Machine-learning estimates for materials that may not exist:

| Crystal | Symmetry | Theory | Result |
|---|---|---|---|
| cubic NdSe(100)/cubic RbI(100) interface | - | ML-r2SCAN+rVV10 | interface dipole barrier 0.75 eV |
| CaTi24Ge3Sb8 | P-62m | ML-DFT (r2SCAN) | absorptive part of the interband relative permittivity at 1 eV 36.3 |